A fitted model's guesses for real and hypothetical materials (not simulated directly)

Calculations on a (001)-oriented SiTeO5 surface (C2/c) with ML-r2SCAN yield a surface formation energy of 1.30 J/m2.

With ML-r2SCAN+rVV10 with HSE06 band edges, we obtain for Fm-3m Al(100) on R-3c LaAlO3(10-11), fit 3 (remark: this method failed a lab check) a Schottky barrier height for electrons of 0.97 eV.

Calculations on a vacancy on the boron sublattice (V_{B}) in BTaO4 (Pbcn) with ML-HSE06 (remark: further charges may be stable) yield a (0/+1) level relative to the valence band maximum of 1.43 eV.

Calculations on a (110)-oriented Rb2LiBiF6 surface (Fm-3m) (from the bulk band edges) with ML-r2SCAN yield an E_vac − E_VBM of 7.00 eV.

Calculations on a (110)-oriented AgGaSi2P4 surface (I-42m) with ML-r2SCAN yield a surface formation energy of 0.74 J/m2.

With an ML model of the study of a defect (r2SCAN, against HSE06's band edges), we obtain for C vacancy in SnC (P63mc) (remark: further charges may be stable) a defect formation energy at mid-gap under the most favorable growth conditions of 1.80 eV.

With ML-r2SCAN, we obtain for a (100)-oriented NaV3O8 surface (C2/c) a surface formation energy of 0.33 J/m2.

Calculations on Li2BeSiO4 (Pc) with ML-HSE06 yield an ε∞ of 2.61.

With ML-r2SCAN, we obtain for a (100)-oriented Ba4Bi3 surface (I-43d) a r2SCAN Ead(CO) of -0.67 eV.

Calculations on InHfPSe6 (P-1) with ML-r2SCAN+rVV10 yield a B0 of 21.5 GPa.

Calculations on magnesium on the aluminum site (Mg_{Al}) in monoclinic SrAl2O4 with ML-HSE06 (remark: further charges may be stable) yield a (-1/0) level relative to the valence band maximum of 1.01 eV.

Calculations on Ti3ZnC (Cmcm) with ML-r2SCAN (remark: without LO-TO splitting) yield a top zone-centre optical mode of 631 1/cm.